| compound | symmetry | method | estimated band gap [eV] |
|---|---|---|---|
| Cs3PbZn2F9 | P-3m1 | ML-hybrid DFT (HSE06) | 5.6 |
| Ni2CrSe6 | No. 12 | ML-hybrid DFT (HSE06) | 0.0 |
| SnMoF6 | No. 148 | ML-hybrid DFT (HSE06) | 2.0 |
| Cs6K9Ta5Te20 | Pmn21 | ML-DD-r2SCANH with spin-orbit coupling | 2.3 |